Estimated by a model fitted to DFT

W₂B(211) on a CsCl(100) substrate / ML-estimated r2SCAN+rVV10 (remark: this method failed a lab check: work of separation) / work of separation: 0.68 J/m²
CuAlTe₂(110) on a Mg₂Sn(110) substrate / ML-estimated r2SCAN+rVV10 / work of separation: 0.6 J/m²
Pm-3n Nb3Au(110) on Fm-3m DyH2(110) / ML-estimated r2SCAN+rVV10 / work of separation: 2.55 J/m²
AlInP₂(001) [zincblende (100)] on a MgAl₂O₄(100) substrate / ML-estimated r2SCAN+rVV10 / work of separation: 1.57 J/m²
TaNi₃(100) on a TmMg(110) substrate / ML-estimated r2SCAN+rVV10 / work of separation: 3.65 J/m²
cubic TaN(100) on a Ti₃SiC₂(0001) substrate / ML-estimated r2SCAN+rVV10 / work of separation: 3.81 J/m²
P63/mmc Er(10-10) on Fm-3m GdSb(100) / ML-estimated r2SCAN+rVV10 / work of separation: 1.97 J/m²
HoHg(111) on a Ge(111) substrate / ML-estimated r2SCAN+rVV10 (remark: this method failed a lab check: work of separation) / work of separation: 2.42 J/m²
HfC(100) on a RuO₂(100) substrate / ML-estimated r2SCAN+rVV10 / work of separation: 2.12 J/m²
NaBr(100) on a PbF₄(001) substrate / ML-estimated r2SCAN+rVV10 / work of separation: 0.45 J/m²
Pm-3m YbHg(110) on Fm-3m Na2Te(110) / ML-estimated r2SCAN+rVV10 (remark: this method failed a lab check: work of separation) / work of separation: 1.01 J/m²
I-4 ZnIn2Te4(100) on I-42d MgGeAs2(001) / ML-estimated r2SCAN+rVV10 / work of separation: 1.07 J/m²
Pt(111) on a BaSnF₆(01-12) substrate / ML-estimated r2SCAN+rVV10 (remark: this method failed a lab check: work of separation) / work of separation: 0.5 J/m²
Cr₃C(001) on a NiSi(001) substrate / ML-estimated r2SCAN+rVV10 / work of separation: 5.25 J/m²
SrTl(111) on an YPd₃(100) substrate / ML-estimated r2SCAN+rVV10 / work of separation: 2.55 J/m²
P41212 Ti5Si4(101) on Pbam Ti9Se2(010) / ML-estimated r2SCAN+rVV10 / work of separation: 2.92 J/m²
Ti₃O(10-10) on a NiSb(10-10) substrate / ML-estimated r2SCAN+rVV10 / work of separation: 2.8 J/m²
Ti₃AlC(100) on a ZnTe(100) substrate / ML-estimated r2SCAN+rVV10 (remark: this method failed a lab check: work of separation) / work of separation: 1.75 J/m²
P6/mmm YCu5(0001) on P4/nmm NaMgAs(001) / ML-estimated r2SCAN+rVV10 (remark: this method failed a lab check: work of separation) / work of separation: 0.93 J/m²
Al(001)/Y₂O₃(110) (bixbyite structure) / ML-estimated r2SCAN+rVV10 (remark: this method failed a lab check: a work of adhesion's change between two substrates) / work of separation: 1.27 J/m²
Ta₄AlC₃(0001) on a 6H SiC(0001)B substrate / ML-estimated r2SCAN+rVV10 (remark: this method failed a lab check: work of separation) / work of separation: 5.4 J/m²
CuZn(110)/TiO₂(101) (anatase structure) / ML-estimated r2SCAN+rVV10 (remark: this method failed a lab check: a work of adhesion's change between two substrates) / work of separation: 0.76 J/m²
Sc₅Si₃(0001) on a Na₂O(111) substrate / ML-estimated r2SCAN+rVV10 (remark: this method failed a lab check: work of separation) / work of separation: 1.59 J/m²
HgPo(100) on a Ti₂AlC(0001) substrate / ML-estimated r2SCAN+rVV10 / work of separation: 3.41 J/m²
Sb(0001) on YTaO4(010) (M′-fergusonite structure) / ML-estimated r2SCAN+rVV10 (remark: this method failed a lab check: a work of adhesion's change between two substrates) / work of separation: 0.34 J/m²
RhTe(10-10) on a Cs₂HgO₂(110) substrate / ML-estimated r2SCAN+rVV10 (remark: this method failed a lab check: work of separation) / work of separation: 0.33 J/m²
Ca₃GeO(121) on a MgAl₂Se₄(0001) substrate / ML-estimated r2SCAN+rVV10 / work of separation: 0.47 J/m²
Fm-3m Au(100) on R-3c AlF3(10-14) / ML-estimated r2SCAN+rVV10 (remark: this method failed a lab check: work of separation) / work of separation: 0.35 J/m²
Fm-3m ScB12(100) on I41md NbP(001) / ML-estimated r2SCAN+rVV10 / work of separation: 4.11 J/m²
Al(100) on a CaHI(001) substrate / ML-estimated r2SCAN+rVV10 (remark: this method failed a lab check: work of separation) / work of separation: 0.21 J/m²
BaMoO₃(110) on a TaIrTe₄(001) substrate / ML-estimated r2SCAN+rVV10 / work of separation: 0.42 J/m²
P4/nmm ZrS(001) on R-3c InF3(10-14) / ML-estimated r2SCAN+rVV10 (remark: this method failed a lab check: work of separation) / work of separation: 1.46 J/m²